Machine-learning estimates, not calculations

[surrogate HSE06] rutile titanium dioxide in P42/mnm, no. 136, complex of an arsenic substitutional on titanium and a barium substitutional on titanium (As_{Ti}–Ba_{Ti}) (remark: shallow levels aren't counted): (-/2-) thermodynamic transition level above the valence band edge = 3.08 eV
[ML-estimated HSE06] monoclinic hafnium oxide in P21/c, no. 14, complex of a tungsten substitutional on hafnium and a tungsten substitutional on hafnium (W_{Hf}–W_{Hf}) (remark: shallow levels aren't counted): (2-/3-) thermodynamic transition level above the valence band edge = 5.51 eV
[ML-predicted HSE06] α-quartz SiO2 in P3221, vacancy of Si next to interstitial Na (remark: shallow levels aren't counted): (-/2-) thermodynamic transition level above the valence band edge = 4.41 eV
[estimated HSE06] IGZO in P2/m, no. 10, complex of a niobium substitutional on zinc and a zinc-on-gallium antisite (Nb_{Zn}–Zn_{Ga}), compositionally ordered alloy (remark: shallow levels aren't counted): (2+/+) thermodynamic transition level above the valence band edge = 2.49 eV
[surrogate HSE06] bixbyite indium oxide in Ia-3, no. 206, complex of a beryllium substitutional on indium and a molybdenum substitutional on indium (Be_{In}–Mo_{In}) (remark: shallow levels aren't counted): (2+/+) thermodynamic transition level above the valence band edge = 2.06 eV
[surrogate HSE06] sapphire (alumina), complex of a scandium substitutional on aluminum and a zirconium substitutional on aluminum (Sc_{Al}–Zr_{Al}) (remark: shallow levels aren't counted): (-/2-) thermodynamic transition level above the valence band edge = 7.62 eV
[estimated HSE06] 2H-tungsten diselenide in P63/mmc, no. 194, complex of an indium substitutional on tungsten and interstitial vanadium (remark: shallow levels aren't counted): (0/-) thermodynamic transition level above the valence band edge = 1.45 eV
[ML-predicted HSE06] 4H-silicon carbide, complex of a hydrogen substitutional on silicon and interstitial beryllium (H_{Si}–Be_{i}) (remark: shallow levels aren't counted): (0/-) thermodynamic transition level above the valence band edge = 1.75 eV
[surrogate HSE06] rutile GeO2 in P42/mnm, Cl on O's site next to interstitial Mn (remark: shallow levels aren't counted): (3+/2+) thermodynamic transition level above the valence band edge = 1.89 eV
[surrogate HSE06] alpha-calcium fluoride, complex of a phosphorus substitutional on fluorine and interstitial beryllium (P_{F}–Be_{i}) (remark: shallow levels aren't counted): (0/2-) thermodynamic transition level above the valence band edge = 8.36 eV
[ML-HSE06] rhombohedral lanthanum aluminate in R-3c, no. 167, complex of a barium substitutional on lanthanum and a fluorine substitutional on oxygen (Ba_{La}–F_{O}) (remark: shallow levels aren't counted): (+/0) thermodynamic transition level above the valence band edge = 0.23 eV
[ML-HSE06] wurtzite gallium nitride in P63mc, no. 186, complex of a carbon substitutional on gallium and a tellurium substitutional on nitrogen (C_{Ga}–Te_{N}) (remark: shallow levels aren't counted): (2+/+) thermodynamic transition level above the valence band edge = 2.7 eV